Surrogate-model predictions

With estimated r2SCAN+rVV10, we obtain for Pnnm NiSb2(010) on Cmcm YSi(001) a work of separation of 1.4 J m-2. Calculations on V3Si(111) deposited on GeSb2Te4(0001) with estimated r2SCAN+rVV10 (remark: this method failed a lab check: work of separation) yield a work of separation of 2.7 J m-2. With estimated r2SCAN+rVV10, we obtain for Cr(100) deposited on Ba2PdF6(100) (remark: this method failed a lab check: work of separation) a work of separation of 1.2 J m-2. With estimated r2SCAN+rVV10, we obtain for BaWO4(101) with a Nb(110) overlayer (remark: this method failed a lab check: a work of adhesion's change between two substrates) a work of separation of 0.8 J m-2.